Estimated by a model fitted to DFT

estimated HSE06 predicts that Be on Al's site next to Ti on Al's site in α-Al2O3 has a binding energy (positive if they attract) (Be_Al(0) + Ti_Al(+1) → Be_Al–Ti_Al(+1)) of 0.29 eV.

ML-predicted HSE06 gives a S_C substitution beside fluorine substituting for silicon in 4H-SiC (P63mc) a binding energy (attraction positive) for F_Si(-2) + S_C(0) → F_Si–S_C(-2) of 4.83 eV.

surrogate HSE06 predicts that the Lu_Hf substitutional defect paired with a vacant Hf site at nearest-neighbour distance in monoclinic HfO2 (P21/c) has a binding energy with pair and constituents neutral of 0.87 eV.